These calculated values have been blurred a little, so none is exact.

In this work, the unrelaxed work of separation for a Ti₃Tl/a-SiO₂ stack (remark: a learned potential made the glass) at the approximate r²SCAN level is 1.0 J/m².
The approximate r²SCAN+rVV10 with HSE06 band edges result for the hole barrier from the lower sheet into the upper of a PtSSe/W₀.₅Mo₀.₅S₂ heterobilayer (remark: this method failed a lab check: barrier for holes) is about 0.13 eV.
The approximate HSE06 value of the transition level below conduction band (0/-1) for a boron–nitrogen defect pair (B_{Al}–Nᵢ) in wurtzite AlN is 2.68 eV.
Here the hole barrier from the first layer into the second for the Al₀.₆₈₇₅Ga₀.₃₁₂₅As₀.₃₇₅P₀.₆₂₅/Al₀.₂₅Ga₀.₇₅As₀.₅₆₂₅P₀.₄₃₇₅ heterojunction on AlP(001) is given by approximate HSE06+SOC as -0.03 eV.
We report the approximate HSE06 migration barrier (within the (0 0 1) plane) for vacancy-assisted diffusion of substitutional sulfur on oxygen sites in O2 Ti1 (P4₂/mnm, rutile, charge state +2) as 1.8 eV.
Using approximate HSE06+SOC, we find that the hole barrier from the first layer into the second for the In₀.₁₈₇₅Ga₀.₈₁₂₅As₀.₁₈₇₅Sb₀.₈₁₂₅/In₀.₁₂₅Al₀.₈₇₅As₀.₃₁₂₅Sb₀.₆₈₇₅ heterojunction on GaSb(001) is about 0.7 eV.
